Estimated by a model fitted to DFT

4H-SiC (#186), V_Si-mediated Zr_Si diffusion, charge state -2 | surrogate DFT-r2SCAN | migration barrier: 3.67 eV